Crystal, Symmetry, Theory, Long-wavelength Δn
MgCdPdO4, Imma, ML-r2SCAN shifted to the HSE06 gap, 0.160
SrLaAuTe3, Pnma, ML-r2SCAN shifted to the HSE06 gap + spin-orbit coupling, 0.065
YSeI, Pmmn, ML-r2SCAN+rVV10 shifted to the HSE06 gap, 0.100
C8H8ClNO6, P-1, ML-r2SCAN+rVV10 shifted to the HSE06 gap, 0.33
BaY2NiO5, Immm, ML-r2SCAN+U shifted to the HSE06 gap, 0.035
Sr4Mn3O10, Pnma, ML-r2SCAN+U shifted to the HSE06 gap, 0.074
CsKMg2H2F4, I4/mmm, ML-r2SCAN+rVV10 shifted to the HSE06 gap, 0.0143
Mn6H8Cl2CuN4, P-1, ML-r2SCAN+rVV10 shifted to the HSE06 gap, 0.179
Sc2In3AsS5, P-1, ML-r2SCAN+rVV10 shifted to the HSE06 gap, 0.192
CuInSnS4, P1, ML-r2SCAN+rVV10 shifted to the HSE06 gap, 0.080
CaSn2As2, P42mc, ML-r2SCAN+rVV10 shifted to the HSE06 gap, 0.35
La2Te3, Fdd2, ML-r2SCAN+rVV10 shifted to the HSE06 gap, 0.071
Ra2B5O9(OH), P21/c, ML-r2SCAN shifted to the HSE06 gap, 0.028
Mo5O2S8, Cmcm, ML-r2SCAN shifted to the HSE06 gap, 0.50
Y3ScBi4O12, P21/m, ML-r2SCAN shifted to the HSE06 gap, 0.063
Nd3MnAlS7, P63, ML-r2SCAN shifted to the HSE06 gap, 0.0205